Approximate values: calculated results with some random noise added.

Approximate HSE06 hybrid DFT predicts the binding energy (positive if they attract) (between neutral defects) for a hafnium atom occupying an indium lattice site next to a zinc vacancy defect (Hf_{In}–Vac_{Zn}) in InGaZnO4 (P2/m, an ordered alloy) (remark: the host may rearrange around v_Zn(0)) to be about 2.78 eV.
Approximate HSE06 hybrid DFT metastable transition level below conduction band (+1/0) for a substitutional arsenic atom next to a substitutional antimony atom (As_{Ge}–Sb_{Ge}) in Ge-I: 0.14 eV.
The value we adopt for the approximate r2SCAN meta-GGA solute-vacancy binding energy (positive if they attract) of Ru migration by the vacancy mechanism in Nb (Im-3m, bcc, on Nb's site, paired with a vacancy of Nb) is about 0.23 eV.
For copper-vacancy-assisted migration of copper-site zirconium in fcc Cu (Fm-3m), approximate r2SCAN meta-GGA gives the activation energy of diffusion as 1.32 eV.
